# Surrogate-model predictions

We ran ML-r2SCAN+rVV10 shifted to the HSE06 gap on monoclinic CsCa2US5 [P2_1, no. 4] and found that its predicted onset above band gap is 0.223 eV.

When monoclinic Rb2Na2HF3 [Pm, no. 6] is calculated with ML-r2SCAN shifted to the HSE06 gap, the predicted onset above band gap is 0.464 eV.

When Rb2KTlBr4 [P2/m] is calculated with ML-r2SCAN+rVV10 shifted to the HSE06 gap, the predicted onset above band gap is 0.140 eV.

We ran ML-r2SCAN+U shifted to the HSE06 gap on SrMo3(K2O7)2 [P21/c] and found that its predicted onset above band gap is 0.038 eV.

When rhombohedral Cr2(HfO4)3 [R-3, no. 148] is calculated with ML-r2SCAN+U shifted to the HSE06 gap, the predicted onset above band gap is 0.060 eV.

We ran ML-r2SCAN+rVV10 shifted to the HSE06 gap on C6H10N2Na2O10S2Zn [P21/c] and found that its predicted onset above band gap is 0.128 eV.

We ran ML-r2SCAN+U shifted to the HSE06 gap on monoclinic CeTeAsO6 [P2_1/c, no. 14] and found that its predicted onset above band gap is 0.117 eV.

When Fr2Be3S4 [Cm] is calculated with ML-r2SCAN shifted to the HSE06 gap, the predicted onset above band gap is 0.605 eV.